Throughout this document, values are a machine-learned model's estimates of what the named functional would produce, not calculations or measurements. Some random noise has been added.

For one molybdenum atom adsorbed on the sheet in the first coordination shell of an adsorbed chlorine atom in monolayer WS2, the surrogate HSE06 hybrid DFT binding energy (energy released when two neutral defects form a neutral pair) is about 3.9 eV.
Within the surrogate HSE06 hybrid DFT approximation, the binding energy of the complex (neutral defects, > 0 is attractive) for a Se atom occupying an O lattice site complexed with a Si atom occupying an O lattice site in cubic Y2O3 takes the value -0.1 eV.
Q: What is the surrogate HSE06 hybrid DFT binding energy (positive if they attract) (between neutral defects) for the Pt(i)-N(O) associate in hexagonal lanthanum oxide (#164)? A: 3.77 eV.
Surrogate HSE06 hybrid DFT predicts the binding energy (positive if they attract) (between neutral defects) for Taᵢ-Ta_Si in elemental silicon to be about 2.1 eV.
Note on Re(0001) bonded to ZrO2(-111) (baddeleyite type) with chlorine at 5.3 atoms per nm² in between (remark: not checked against measurements): relaxed work of adhesion with surrogate r2SCAN meta-GGA is 0.0 J/m^2.
In the case of the Au(111)/rock salt-structured TiN(110) interface after the addition of chromium at 0.45 monolayer coverage (remark: not checked against measurements), the work of separation after relaxation from surrogate r2SCAN meta-GGA is 2.80 J/m^2.
Note on Ga on Ge's site next to vanadium on Ge's site in diamond-cubic Ge (Fd-3m): binding energy (positive if they attract) (between neutral defects) with surrogate HSE06 hybrid DFT is 1.1 eV.
The predicted segregation energy per dopant atom for the oxygen interstitial at the plane of contact between Bi (arsenic type) and Ge(111) (remark: an idealized interface), using surrogate r2SCAN meta-GGA, is about -0.51 eV.
The surrogate HSE06 hybrid DFT prediction for the trapping energy (energy released when the neutral cluster binds one more neutral interstitial) of the defect in silicon made by adding an interstitial fluorine atom to a single N2V defect is 2.7 eV.
Based on surrogate r2SCAN meta-GGA, the best-site segregation energy (interface minus semiconductor interior) for selenium occupying one Si site where Hf3Ge2 meets Si(100) (remark: an idealized interface) is estimated at -2.4 eV.
